Approximate values: calculated results with some random noise added.

As for v_{Mo}-mediated Ge_{Mo} diffusion in Mo, the vacancy formation energy (E_vf) with approximate r²SCAN comes out at 3.42 eV.
Method: approximate r²SCAN; property: vacancy formation energy (E_vf); structure: v_{Rh}-mediated Ga_{Rh} diffusion in Rh; value: about 1.52 eV.
For v_{Rh}-mediated Ni_{Rh} diffusion in Rh, the vacancy formation energy (E_vf) at the approximate r²SCAN level of theory is 1.5 eV.
Estimated vacancy formation energy (E_vf) for v_{Ir}-mediated Pd_{Ir} diffusion in Ir (approximate r²SCAN): about 1.9 eV.
For reference, the approximate r²SCAN vacancy formation energy (E_vf) for Al migration by the vacancy mechanism in Ti (P63/mmc, hcp, on Ti's site, paired with a vacancy of Ti) is about 2.47 eV.
Method: approximate r²SCAN; property: vacancy formation energy (E_vf); structure: v_{Ag}-mediated Re_{Ag} diffusion in Ag (remark: The lowest form has the vacancy as far from the guest as the definition allows, so they may repel, and be kept together only by the definition); value: 1.40 eV.
Entry for v_{Ru}-mediated Sn_{Ru} diffusion in Ru: approximate r²SCAN vacancy formation energy (E_vf) = 2.9 eV.
Modelling Ru migration by the vacancy mechanism in Cu (Fm-3m, fcc, on Cu's site, paired with a vacancy of Cu) with approximate r²SCAN, one finds that the vacancy formation energy (E_vf) is about 1.26 eV.
The predicted vacancy formation energy (E_vf) for v_{W}-mediated Ta_{W} diffusion in W, using approximate r²SCAN, is about 3.13 eV.
Approximate r²SCAN vacancy formation energy (E_vf) for v_{Ni}-mediated Ti_{Ni} diffusion in Ni: about 1.59 eV.
The approximate r²SCAN prediction for the vacancy formation energy (E_vf) of v_{Mo}-mediated Pd_{Mo} diffusion in Mo is 3.06 eV.
The approximate r²SCAN data give the vacancy formation energy (E_vf) for v_{Ag}-mediated Ga_{Ag} diffusion in Ag as about 0.47 eV.
When v_{Al}-mediated Pd_{Al} diffusion in Al is treated with approximate r²SCAN, the vacancy formation energy (E_vf) is 0.56 eV.
